A fitted model's guesses for possibly hypothetical materials:

KErW2O8 in P2/c was studied in ML-r2SCAN, where its average LO phonon energy equals 54.6 meV.
HfAlNOF2 in P-1 was studied in ML-r2SCAN, where its average LO phonon energy equals 71.5 meV.
Within ML-r2SCAN+rVV10 and r2SCAN, Ga2AlAsS3 in Cm is found to have an average LO phonon energy of 37.4 meV.
Within ML-r2SCAN, Ba3RbLiO6 in R-3 is found to have an average LO phonon energy of 43.9 meV.
Within ML-r2SCAN, RbCaBe3F9 in P-6c2 is found to have an average LO phonon energy of 48.8 meV.
Within ML-r2SCAN, La4Hf2N2O15 in C2/m is found to have an average LO phonon energy of 55.9 meV.
Within ML-r2SCAN, Bi3AlO6 in P21 is found to have an average LO phonon energy of 46.2 meV.
Within ML-r2SCAN+rVV10 and r2SCAN, Na2GaAlTe4 in I-42m is found to have an average LO phonon energy of 20.4 meV.
Within ML-r2SCAN, LaOF in P4/nmm is found to have an average LO phonon energy of 58.3 meV.
Within ML-r2SCAN, Na2Cd2FeH8 in Pbam is found to have an average LO phonon energy of 41.7 meV.
LiRhF5 in C2/c was studied in ML-r2SCAN, where its average LO phonon energy equals 56.3 meV.
wurtzite-kesterite Ag2ZnSiS4 was studied in ML-r2SCAN, where its average LO phonon energy equals 34.2 meV.
Within ML-r2SCAN+rVV10 and r2SCAN, Ga4SnSb2Se in I-42m is found to have an average LO phonon energy of 24.6 meV.
Within ML-r2SCAN, Sr3MgHf4O12 in Pm is found to have an average LO phonon energy of 70.4 meV.
BeGaSbS in R3m was studied in ML-r2SCAN+rVV10 and r2SCAN, where its average LO phonon energy equals 46.2 meV.
NaSrAs in P-62m was studied in ML-r2SCAN+rVV10 and r2SCAN, where its average LO phonon energy equals 23.1 meV.
Within ML-r2SCAN, POCl3 in P212121 is found to have an average LO phonon energy of 42.2 meV.
Within ML-r2SCAN+rVV10 and r2SCAN, Cs2CuAs in Cmcm is found to have an average LO phonon energy of 12.4 meV.
Within ML-r2SCAN, Ag2CdSiO4 in I-4 is found to have an average LO phonon energy of 38.0 meV.
BaB12H12 in P31c was studied in ML-r2SCAN, where its average LO phonon energy equals 20.9 meV.
SrYCuTe2Se in C2 was studied in ML-r2SCAN+rVV10 and r2SCAN, where its average LO phonon energy equals 20.5 meV.
K9Na6Al3B2O15 in P1 was studied in ML-r2SCAN, where its average LO phonon energy equals 43.3 meV.
Within ML-r2SCAN, GdWO4Br in P-1 is found to have an average LO phonon energy of 39.3 meV.
SrMgBr4 in Cmc21 was studied in ML-r2SCAN, where its average LO phonon energy equals 21.0 meV.
K2CrO4 in Pnma was studied in ML-r2SCAN, where its average LO phonon energy equals 30.6 meV.
Ba2MgP2 in Cmc21 was studied in ML-r2SCAN+rVV10 and r2SCAN, where its average LO phonon energy equals 30.9 meV.
Within ML-r2SCAN, Ag2ZnHfO4 in I-4 is found to have an average LO phonon energy of 41.9 meV.
Within ML-r2SCAN, La2Ho3SbTe9 in R3m is found to have an average LO phonon energy of 16.4 meV.
CsTmZnS3 in P21 was studied in ML-r2SCAN+rVV10 and r2SCAN, where its average LO phonon energy equals 29.1 meV.
Within ML-r2SCAN, Mn3Si6O6N8 in P-3 is found to have an average LO phonon energy of 84.5 meV.
TmWO4Cl in P-1 was studied in ML-r2SCAN, where its average LO phonon energy equals 47.6 meV.
Ca2MgAl2Ge3O12 in Imm2 was studied in ML-r2SCAN, where its average LO phonon energy equals 64.3 meV.